Surrogate-model predictions

With ML-predicted r2SCAN+rVV10, we obtain for the hexagonal NbSi2(10-10)/rhombohedral Pd20Te7(01-12) interface an ideal work of separation (W_sep) of 3.2 J m⁻².
With ML-predicted r2SCAN+rVV10, we obtain for P63/m Nb3S4(10-10) on Fm-3m NbN(100) an ideal work of separation (W_sep) of 1.8 J m⁻².
Calculations on the WC-type MoP(10-11)/cubic ScSb(100) interface with ML-predicted r2SCAN+rVV10 yield an ideal work of separation (W_sep) of 2.5 J m⁻².
Calculations on the antiperovskite Ti3AlC(100)/tetragonal Mo2B(211) interface with ML-predicted r2SCAN+rVV10 yield an ideal work of separation (W_sep) of 4.5 J m⁻².
With ML-predicted r2SCAN+rVV10, we obtain for the hexagonal V2AlC(0001)/hexagonal BaAgSb(0001) interface (remark: this method failed a lab check: work of separation) an ideal work of separation (W_sep) of 0.8 J m⁻².
Calculations on the monoclinic HfS3(001)/α-B6O(01-12) interface with ML-predicted r2SCAN+rVV10 yield an ideal work of separation (W_sep) of 1.6 J m⁻².
With ML-predicted r2SCAN+rVV10, we obtain for the cubic YSe(100)/half-Heusler NbFeSb(110) interface (remark: this method failed a lab check: work of separation) an ideal work of separation (W_sep) of 1.8 J m⁻².
Calculations on the cubic Ir3Ge7(100)/cubic NbO(100) interface with ML-predicted r2SCAN+rVV10 yield an ideal work of separation (W_sep) of 3.5 J m⁻².
With ML-predicted r2SCAN+rVV10, we obtain for the wurtz-stannite AgCd2GaS4(010)/trigonal La2O3(0001) interface an ideal work of separation (W_sep) of 0.9 J m⁻².
Calculations on the tetragonal FeNi(100)/L12 Ni3Si(100) interface with ML-predicted r2SCAN+rVV10 yield an ideal work of separation (W_sep) of 5 J m⁻².
Calculations on P6/mmm HfB2(11-20) on Fm-3m Pb(100) with ML-predicted r2SCAN+rVV10 yield an ideal work of separation (W_sep) of 2 J m⁻².
Calculations on the monoclinic ZrSe3(001)/cubic SiGe(110) interface with ML-predicted r2SCAN+rVV10 yield an ideal work of separation (W_sep) of 0.6 J m⁻².
With ML-predicted r2SCAN+rVV10, we obtain for the orthorhombic CaH2(100)/half-Heusler YPtSb(110) interface an ideal work of separation (W_sep) of 1.2 J m⁻².
With ML-predicted r2SCAN+rVV10, we obtain for the AlB2-type YSi2(11-20)/monoclinic NbAs2(20-1) interface an ideal work of separation (W_sep) of 1.6 J m⁻².
With ML-predicted r2SCAN+rVV10, we obtain for the tetragonal TiGa3(001)/orthorhombic Bi2GeO5(110) interface (remark: this method failed a lab check: work of separation) an ideal work of separation (W_sep) of 2 J m⁻².
With ML-predicted r2SCAN+rVV10, we obtain for the fcc Pt(100)/palmierite-type Ba3V2O8(01-15) interface (remark: this method failed a lab check: work of separation) an ideal work of separation (W_sep) of 1.2 J m⁻².
With ML-predicted r2SCAN+rVV10, we obtain for the CsCl-type NdHg(100)/orthorhombic CoGe2(201) interface an ideal work of separation (W_sep) of 2.8 J m⁻².
Calculations on the rhombohedral GeSb2Te4(0001)/monoclinic PrCuS2(001) interface with ML-predicted r2SCAN+rVV10 yield an ideal work of separation (W_sep) of 0.3 J m⁻².
Calculations on the B2 TiTc(100)/tetragonal V8N(110) interface with ML-predicted r2SCAN+rVV10 yield an ideal work of separation (W_sep) of 6.8 J m⁻².
Calculations on the hexagonal AuSn(10-10)/trigonal Pr2O2S(0001) interface with ML-predicted r2SCAN+rVV10 (remark: this method failed a lab check: work of separation) yield an ideal work of separation (W_sep) of 0.6 J m⁻².
With ML-predicted r2SCAN+rVV10, we obtain for the tetragonal Ta4N5(001)/cubic LiZn(100) interface an ideal work of separation (W_sep) of 1.6 J m⁻².
Calculations on the cubic YMg(110)/cubic OsSi(110) interface with ML-predicted r2SCAN+rVV10 (remark: this method failed a lab check: work of separation) yield an ideal work of separation (W_sep) of 3.4 J m⁻².
Calculations on the CsCl-type YbIn(100)/zinc-blende ZnTe(100) interface with ML-predicted r2SCAN+rVV10 (remark: this method failed a lab check: work of separation) yield an ideal work of separation (W_sep) of 1.6 J m⁻².
With ML-predicted r2SCAN+rVV10, we obtain for the cubic MgPd(100)/rock-salt GdSb(100) interface an ideal work of separation (W_sep) of 2.6 J m⁻².
With ML-predicted r2SCAN+rVV10, we obtain for the hexagonal CuScO2(11-22)/tetragonal SrHCl(001) interface an ideal work of separation (W_sep) of 1 J m⁻².
Calculations on the rhombohedral BaNiF6(11-20)/trirutile ZnSb2O6(100) interface with ML-predicted r2SCAN+rVV10 yield an ideal work of separation (W_sep) of 0.4 J m⁻².
Calculations on C2/m CoGe(110) on Fm-3m Pd(111) with ML-predicted r2SCAN+rVV10 yield an ideal work of separation (W_sep) of 3.7 J m⁻².
With ML-predicted r2SCAN+rVV10, we obtain for Cmcm YGe3(001) on P-6m2 WC(10-10) an ideal work of separation (W_sep) of 2.8 J m⁻².
With ML-predicted r2SCAN+rVV10, we obtain for the orthorhombic Zn2SnO4(010) [spinel (110)]/monoclinic Al2O3(100) interface an ideal work of separation (W_sep) of 1.4 J m⁻².
With ML-predicted r2SCAN+rVV10, we obtain for the body-centered tetragonal In(101)/hexagonal LiPd(10-11) interface an ideal work of separation (W_sep) of 1.9 J m⁻².
With ML-predicted r2SCAN+rVV10, we obtain for Fm-3m Pt(111) on Pm-3m Ca3PN(110) (remark: this method failed a lab check: work of separation) an ideal work of separation (W_sep) of 1.8 J m⁻².
Calculations on Ga(010) on Nb2O5(100) (B-type pentoxide structure) with ML-predicted r2SCAN+rVV10 (remark: this method failed a lab check: a work of adhesion's change between two substrates) yield a separation work of 0.7 J m⁻².